| Formula | Symmetry | Case | Method | Remark | Result |
|---|---|---|---|---|---|
| IrRhSi | No. 62 | neutral Rh monovacancy, at the Rh-rich extreme | ML-r2SCAN meta-GGA | - | ΔE_f 1.52 eV |
| In0.4375Ga0.5625As–Al0.5Ga0.5As0.5Sb0.5 heterointerface on a (001) InP substrate | - | - | ML-HSE06 + spin-orbit coupling | this method failed a lab check | conduction band discontinuity ΔE_c (positive if higher in Al0.5Ga0.5As0.5Sb0.5) 0.95 eV |
| 1L PtTe2 supported on Ru (11-20) | - | - | ML-r²SCAN+rVV10 | - | work of separation without relaxation 3.17 J/m² |
| BaPd2ZnAl | No. 119 | - | ML-r2SCAN meta-GGA | - | intraband plasma frequency 5.05 eV |
| La2ScRhO6 | P21/c | (010) surface, from the bulk band edges | ML-HSE06 hybrid DFT | - | valence band maximum below the vacuum level 5.71 eV |
| melt-quenched amorphous Te–Zr–O (17.7 at.% Te, 15.7 at.% Zr and 66.7 at.% O) | - | - | ML-r²SCAN with HSE06's shift | a learned potential made the glass; this method failed a lab check | predicted Tauc band gap 3.85 eV |
| Ni2RuRh | No. 8 | (101) surface | ML-r2SCAN meta-GGA | - | work function 5.01 eV |
| Ga3AlP4 | I-42m | Fe on Ga's site | ML-HSE06 hybrid DFT | further charges may be stable | trap level E_t − E_v (0/-) 0.79 eV |
| β-Al0.5In0.25Ga1.25O3–β-Al1.25In0.5Ga0.25O3 heterointerface on a (001) β-Al0.75Ga1.25O3 substrate | - | - | an ML model of a dielectric-dependent hybrid + spin-orbit coupling | this method failed a lab check | conduction band discontinuity ΔE_c (positive if higher in β-Al1.25In0.5Ga0.25O3) 0.22 eV |
| Sc7Ag8Sn | No. 123 | - | ML-r2SCAN meta-GGA | - | direction-averaged coefficient of linear thermal expansion (CLTE) at room temperature 14.3 ×10⁻⁶ K⁻¹ |
| CaCrF5 | No. 19 | (102) surface, from the bulk band edges | ML-HSE06 hybrid DFT | - | valence band maximum below the vacuum level 8.75 eV |
| ZrAg3C4 | No. 65 | neutral C monovacancy, at the C-rich extreme | ML-r2SCAN meta-GGA | - | ΔE_f 1.30 eV |